| Crystal | Theory | Interface energy [J/m²] |
|---|---|---|
| Os on diamond(110) | ML-r²SCAN | 4.7 |
| Ti2Ga/AlN (0001) stack | ML-r²SCAN | 1.8 |
| Ti3AlC2 on Ga2AsSb(001) | ML-r²SCAN | -0.7 |
| VIr/CdSe (000-1) stack | ML-r²SCAN | 1.1 |
| LaSi2/c-BN (001) stack | ML-r²SCAN | 3.1 |
| Pt3Si/3C-SiC (001) stack | ML-r²SCAN | 0.4 |
| TaSn2/Si (001) stack | ML-r²SCAN | 1.0 |
| Ti3Au/AlGaN2 (000-1) stack | ML-r²SCAN | -0.6 |
| Sn/H-terminated diamond (110) stack | ML-r²SCAN | -0.4 |
| VRh/AlAs (110) stack | ML-r²SCAN | 0.5 |
| ScAs/AlN (10-10) stack | ML-r²SCAN | 2.1 |
| ScNi2Ga/InAs (001) stack | ML-r²SCAN | 0.0 |